Surrogate-model predictions (not calculations)

crystal & space group & functional & reflectance (λ = 633 nm) [%] \\
\hline
BaSb₂Pd₆Pt₇ & Immm, no. 71 & ML-DFT-r2SCAN & 61.2 \\
ZrNiAuZn & F-43m & ML-DFT-r2SCAN & 44.8 \\